Surrogate-model predictions

We ran ML-estimated r2SCAN+rVV10 on a cubic ZrRu(100)/L12 TmIn3(111) stack and found that its work of separation is 3.38 J/m². When P-6m2 MoP(10-11) on Fm-3m ThGe(100) is calculated with ML-estimated r2SCAN+rVV10, the work of separation is 3.17 J/m². We ran ML-estimated r2SCAN+rVV10 on a monoclinic Nb2Se(001)/body-centered cubic Mo(110) stack and found that its work of separation is 2.64 J/m². When a cubic V3Si(110)/body-centered cubic Mo(110) stack is calculated with ML-estimated r2SCAN+rVV10, the work of separation is 5.21 J/m². We ran ML-estimated r2SCAN+rVV10 on a tetragonal Cu2ZnGeSe4(101)/orthorhombic Ba2ZnSb2(110) stack and found that its work of separation is 1.01 J/m². When a tetragonal SrS2(112)/rhombohedral NaInSe2(10-14) stack is calculated with ML-estimated r2SCAN+rVV10, the work of separation is 0.61 J/m². We ran ML-estimated r2SCAN+rVV10 on P-6m2 WC(11-20) on Fd-3m MgCu2(111) and found that its work of separation is 3.49 J/m². When a hexagonal LaCu2(0001)/trigonal Sc2C(10-10) stack is calculated with ML-estimated r2SCAN+rVV10, the work of separation is 2.56 J/m². We ran ML-estimated r2SCAN+rVV10 on I4/mmm SrGa4(103) on Pm-3m RuAl(110) and found that its work of separation is 2.76 J/m². We ran ML-estimated r2SCAN+rVV10 on a MgCu2-type NdPt2(111)/MgAgAs-type HoAuSn(110) stack (remark: this method failed a lab check: work of separation) and found that its work of separation is 2.73 J/m². When an orthorhombic Pd2B(110)/face-centered cubic Rh(111) stack is calculated with ML-estimated r2SCAN+rVV10, the work of separation is 3.46 J/m². We ran ML-estimated r2SCAN+rVV10 on a hexagonal La(0001)/hexagonal Mg(10-10) stack and found that its work of separation is 1.71 J/m².